At the ML-r2SCAN+rVV10 level, non-crystalline indium tin hafnium oxide (In0.48Sn0.41Hf0.11O1.76) (remark: a learned potential made the glass) shows an energy of formation from the elements of -2.0 eV/atom.
At the ML-r2SCAN+rVV10 level, amorphous Ba47Ga28In25 oxide (remark: a learned potential made the glass) shows an energy of formation from the elements of -2.4 eV/atom.
At the ML-r2SCAN+rVV10 level, non-crystalline SiB0.467N0.756 (mass density 2.024 g cm⁻³) (remark: a learned potential made the glass) shows an energy of formation from the elements of -0.4 eV/atom.
At the ML-r2SCAN+rVV10 level, non-crystalline Se-As-Ge (28 at.% As and 13 at.% Ge, balance Se) (remark: a learned potential made the glass) shows an energy of formation from the elements of -0.1 eV/atom.
At the ML-r²SCAN level, amorphous W33Al30B19Ga18 (remark: a learned potential made the glass) shows an energy of formation from the elements of 0.1 eV/atom.
At the ML-r2SCAN+rVV10 level, non-crystalline Te-In-Se-La (17 at.% In, 10 at.% Se and 6 at.% La, balance Te) (remark: a learned potential made the glass) shows an energy of formation from the elements of -0.3 eV/atom.
According to ML-r2SCAN+rVV10, amorphous Ge40Sb13Te27Se20 (remark: a learned potential made the glass) has an energy of formation from the elements of 0.0 eV/atom.
According to ML-r2SCAN+rVV10, non-crystalline Si25.2Al12.4O49.3N13.1 (remark: a learned potential made the glass) has an energy of formation from the elements of -2.6 eV/atom.
According to ML-r2SCAN+rVV10, amorphous Ta50Sn50 oxide (remark: a learned potential made the glass) has an energy of formation from the elements of -2.4 eV/atom.
According to ML-r2SCAN+rVV10, amorphous In56Si23Mg11Fe10 oxide (remark: a learned potential made the glass) has an energy of formation from the elements of -2.2 eV/atom.
At the ML-r2SCAN+rVV10 level, non-crystalline lanthanum aluminum silicon zirconium oxide (La0.39Al0.35Si0.17Zr0.09O1.63) (remark: a learned potential made the glass) shows an energy of formation from the elements of -3.5 eV/atom.
According to ML-r2SCAN+rVV10, amorphous Ge44Sb11Sr45 (remark: a learned potential made the glass) has an energy of formation from the elements of -0.5 eV/atom.
At the ML-r2SCAN+rVV10 level, amorphous Si-Y-O (cation ratio Si:Y = 55:45) (remark: a learned potential made the glass) shows an energy of formation from the elements of -3.4 eV/atom.
At the ML-r2SCAN+rVV10 level, non-crystalline Si30La7.2Al2.8O30N30 (remark: a learned potential made the glass) shows an energy of formation from the elements of -2.1 eV/atom.
At the ML-r2SCAN+rVV10 level, non-crystalline Te-Ge-Ga (27 at.% Ge and 5 at.% Ga, balance Te) (remark: a learned potential made the glass) shows an energy of formation from the elements of 0.0 eV/atom.
At the ML-r2SCAN+rVV10 level, non-crystalline niobium boron bismuth oxide (Nb0.55B0.26Bi0.19O2.05) (remark: a learned potential made the glass) shows an energy of formation from the elements of -2.5 eV/atom.